Values estimated by a neural network for known or invented materials.

crystal & symmetry & system & functional & remark & result \\
\hline
junction between GaAs and AlGaP (Al fraction 0.875) (substrate: GaAs(001)) & - & - & ML-HSE06+SOC & this method failed a lab check & electron barrier from the first layer into the second -0.28 eV \\
scandium aluminate & R32 & lanthanum-on-oxygen substitution, growth conditions most conducive to defect formation & ML-r2SCAN with HSE06 band edges & further charges may be stable & formation energy with Fermi level in mid gap 5.00 eV \\
thorium nitride fluoride & Pnma & sulfur-on-nitrogen substitution & an ML model of the study of a defect (r2SCAN, against HSE06's band edges) & further charges may be stable & defect's formation energy in mid-gap, under the growth that favours it 1.72 eV \\
In0.5Ga0.5As0.4375Sb0.5625/In0.9375Ga0.0625P on InP(001) & - & - & ML-HSE06+SOC & this method failed a lab check & electron barrier from the first layer into the second -0.03 eV \\